Surrogate-model predictions

According to ML-r2SCAN+rVV10, Pbam PbZrO3(001) on I41/a BaWO4(001) has an interface separation energy of 1.45 J/m^2. At the ML-r2SCAN+rVV10 level, molybdenum diboride (10-14) on top of barium chloride (001) (remark: this method failed a lab check: work of separation) shows an interface separation energy of 0.83 J/m^2.